* β-Al0.75Ga1.25O3/β-In0.25Ga1.75O3 heterojunction on β-AlGaO3(001): an ML model of a dielectric-dependent hybrid+SOC (remark: this method failed a lab check) ΔEv (first layer relative to the second layer) -0.13 eV
* Sr3AlAg3Se6 [P-1]: ML-DFT (r2SCAN) optical dielectric constant calculated with r2SCAN 6.23
* Cr impurity in Cu at T = 400 K: ML-DFT (r2SCAN) Gibbs free energy of grain boundary segregation -0.32 eV
* tetragonal calcium platinum oxide (CaPtO3) [I41/a], (100) face: ML-RPBE RPBE ΔE_ads(*O) 1.59 eV
* Cs3VSe4 [I-43m], neutral Se vacancy, Se-rich: ML-DFT (r2SCAN) defect formation energy 2.97 eV
* rhombohedral CdAlSbTe [R3m]: ML-r2SCAN+rVV10 electron effective mass m* 0.104 m0
* orthorhombic barium ruthenium hydride (Ba3RuH2) [Cmcm]: ML-r2SCAN+rVV10 estimated energy band gap 0.00 eV
* monoclinic AgGaTeS [Cc]: ML-r2SCAN and r2SCAN+rVV10 static dielectric constant κ 10.8